formula & functional & remark & ideal work of separation [J/m^2] \\
\hline
bilayer Ta2Te & ML-r2SCAN+rVV10 & this method failed a lab check & 0.52 \\
BL LuOCl & ML-r2SCAN+rVV10 & this method failed a lab check & 0.29 \\